crystal & functional & remark & electron barrier [eV] \\
\hline
ScIr in contact with H-terminated diamond(111) & ML-r2SCAN with HSE06 band edges & this method failed a lab check & 4.38 \\
TaIr₃ in contact with BAs(110) & ML-r2SCAN with HSE06 band edges & this method failed a lab check & 1.42 \\
Hf₅Sn₃ in contact with c-BN(001) & ML-r2SCAN with HSE06 band edges & this method failed a lab check & 3.03 \\
VPd₂ in contact with InGaP₂(001) & ML-r2SCAN with HSE06 band edges & this method failed a lab check & 0.85 \\